monolayer BiOBr on Ga(010) by ML-r2SCAN+rVV10 with HSE06 band edges (remark: this method failed a lab check) -> Schottky barrier to the conduction band -0.3 eV
non-crystalline Ga12Ge38S32Sb18 by ML-HSE06 (remark: a learned potential made the glass) -> predicted bandgap without tail states 1.6 eV